# Learned estimates of DFT results for known or invented materials

We ran ML-r²SCAN on the (10-10) surface of ScHf3S4 (space group P63/mmc) and found that its work function is 3.65 eV.
We ran ML-r²SCAN on the orthorhombic SrNiGe (100) surface (space group Imma) and found that its specific surface energy is 0.78 J m-2.
When orthorhombic K3SbO4 (space group Pnma) is calculated with ML-r2SCAN+rVV10, the estimated bandgap is 3.36 eV.
We ran ML-r²SCAN on a-Mg0.53Al0.47O1.009N0.151 (remark: a learned potential made the glass) and found that its estimated energy gap including band tails is 2.89 eV.
We ran ML-DD-RSH-CAM on O on S's site in Y2O2S (space group P-3m1) (remark: further charges may be stable) and found that its (+/0) donor level above the valence band is 0.41 eV.
We ran ML-r2SCAN and r2SCAN+rVV10 on monoclinic Li5SiP3 (space group Cc) and found that its high-frequency dielectric constant ε∞ is 6.94.
When tetragonal NaTh2AgSb2O2 (space group P-4m2) is calculated with ML-HSE06, the high-frequency dielectric constant ε∞ is 11.0.
We ran ML-r2SCAN+rVV10 on a W (110)/MgAl2O4 (001) stack (remark: this method failed a lab check) and found that its W_sep is 0.97 J m-2.
We ran an ML model of a dielectric-dependent hybrid + spin-orbit coupling on β-Al1.25In0.5Ga0.25O3/β-Ga2O3 on β-Al0.5In0.25Ga1.25O3(−201) (remark: this method failed a lab check) and found that its VBO (first layer relative to the second layer) is 0.07 eV.
We ran ML-r2SCAN+rVV10 on cubic Cu3ScKTe4 (space group P-43m) and found that its E_f is -0.58 eV/atom.
We ran ML-r2SCAN+rVV10 with HSE06 band edges on hexagonal CdS (0001)A with a Co2Si (001) overlayer (remark: this method failed a lab check) and found that its n-type barrier height is 0.43 eV.
When diffusion of interstitial Ni in rhombohedral NiInO2 (space group R-3m) (ion charge: 1, path: the easiest) is calculated with ML-r2SCAN on a learned potential's paths, the Em is 0.77 eV.
We ran ML-r²SCAN on Zr2Sc2Al3V3O18 (space group R-3c) and found that its modulus of rigidity is 92 GPa.
We ran ML-r²SCAN on Lu2U3Nb2Tc3Se15 (space group P-3m1) and found that its Drude plasma energy ħΩ_p is 0.68 eV.
When triclinic Mg3BeZn2Te6 (space group P-1) is calculated with ML-r2SCAN+rVV10, the estimated bandgap is 2.52 eV.
We ran ML-r²SCAN on monoclinic ordered Na0.5Li1.5Ir2O7 (space group C2) and found that its modulus of rigidity is 65 GPa.
We ran ML-r²SCAN on Ba2SrZn6 (space group P6/mmm) and found that its E_f is -0.20 eV/atom.
We ran ML-r2SCAN+D3 on a-Ge8Si10Se82 (remark: a learned potential made the glass) and found that its estimated band gap excluding tail states is 1.80 eV.
When Tl2AgBr2Cl (space group Cmc21) is calculated with ML-r2SCAN+rVV10, the E_f is -0.84 eV/atom.
When a Mo monovacancy in trigonal LiGaMo3O8 (space group P3m1) is calculated with ML-HSE06 (remark: further charges may be stable), the (+/0) donor level above the valence band is 1.01 eV.
When orthorhombic YCu3As (space group Amm2) is calculated with ML-r²SCAN, the Drude plasma energy ħΩ_p is 3.78 eV.
When C2/m NbSb2(001) on I4/mmm VNi3(001), fit 2 is calculated with ML-r2SCAN+rVV10 (remark: this method failed a lab check), the W_sep is 3.92 J m-2.
When amorphous Hf51Ga18W17Ge14 oxide is calculated with ML-r2SCAN+rVV10 (remark: a learned potential made the glass), the gravimetric density is 7.15 g/cm3.
We ran ML-r2SCAN with HSE06's shift on a-Ge27Se23S50 (remark: a learned potential made the glass; this method failed a lab check) and found that its estimated Tauc gap is 2.11 eV.